Q: What does ML-r2SCAN give for AuCuMgS4Si (P4/mmm, tetragonal) (absolute temperature 300 K)?
A: The four-phonon share of heat-carrying phonon scattering in per cent is 22.6.

Q: What does ML-r2SCAN+U give for Al2K3P4 (Fdd2, orthorhombic) (absolute temperature 300 K)?
A: The four-phonon share of heat-carrying phonon scattering in per cent is 11.2.

Task: estimate the ML-r2SCAN result for CaK2O7Ta2 (I4/mmm, tetragonal) (absolute temperature 300 K).
Answer: four-phonon share of heat-carrying phonon scattering in per cent 14.2

Task: estimate the ML-r2SCAN result for SrB2C2 (Pnnm) (at 300 K).
Answer: four-phonon share of heat-carrying phonon scattering in per cent 4.91

Q: What does ML-r2SCAN give for CaSO4 (anhydrous calcium sulfate) (Pnma, orthorhombic) (absolute temperature 300 K)?
A: The four-phonon share of heat-carrying phonon scattering in per cent is 22.0.

Task: estimate the ML-r2SCAN result for Cs2Se (dicesium selenide) (Fm-3m, cubic) (absolute temperature 300 K).
Answer: four-phonon share of heat-carrying phonon scattering in per cent 18.3

Task: estimate the ML-r2SCAN+U result for CeNa4Nb3O16Y2 (P-1, triclinic) (absolute temperature 300 K).
Answer: four-phonon share of heat-carrying phonon scattering in per cent 14.9

Task: estimate the ML-r2SCAN+rVV10 result for Sb2O3 (antimony sesquioxide) (P21/c, monoclinic) (absolute temperature 300 K).
Answer: four-phonon share of heat-carrying phonon scattering in per cent 12.4